Estimates from a network trained on simulations for real and hypothetical materials (not simulated directly):

| Compound | Symmetry | System | Theory | Formation energy [eV] |
|---|---|---|---|---|
| orthorhombic CaIrS3 | Cmcm, no. 63 | neutral vacant S site, S-rich conditions | ML-DFT-r2SCAN | 1.73 |
| layered perovskite Ca2Nb2O7 | P21, no. 4 | neutral vacant Nb site, Nb-rich conditions | ML-DFT-r2SCAN | 13.87 |
| orthorhombic Y3Pt2Ag | Cmmm, no. 65 | neutral vacant Y site, Y-rich conditions | ML-DFT-r2SCAN | 2.26 |
| orthorhombic La2MoO6 | Pmn21, no. 31 | neutral vacant La site, La-rich conditions | ML-DFT-r2SCAN | 11.76 |
| tetragonal PtO2 | P42/mbc, no. 135 | neutral vacant O site, O-rich conditions | ML-r2SCAN+rVV10 | 2.72 |
| rhombohedral Ni5Se6 | R-3m, no. 166 | neutral vacant Ni site, Ni-rich conditions | ML-r2SCAN+D4 | 0.93 |
| K2Tl5Ag3Mg2Hg2S14 | P21 | neutral Ag vacancy, Ag-rich | ML-DFT-r2SCAN | 1.34 |
| orthorhombic Ti2SiS4 | Pnma, no. 62 | neutral vacant S site, S-rich conditions | ML-r2SCAN+U | 3.30 |
| cubic FeRu7 | Fm-3m, no. 225 | neutral vacant Fe site, Fe-rich conditions | ML-DFT-r2SCAN | 2.42 |
| triclinic Sb8O9S3 | P-1, no. 2 | neutral vacant S site, S-rich conditions | ML-r2SCAN+rVV10 | 2.06 |
| tetragonal ScAg2 | I4/mmm, no. 139 | neutral vacant Sc site, Sc-rich conditions | ML-DFT-r2SCAN | 2.61 |
| orthorhombic La2AgScSe5 | Cmc21, no. 36 | neutral vacant Se site, Se-rich conditions | ML-r2SCAN+rVV10 | 2.13 |